Estimates, from a fitted model

The ML-estimated bandgap of Ba$_3$S$_4$ equals 2.3 eV.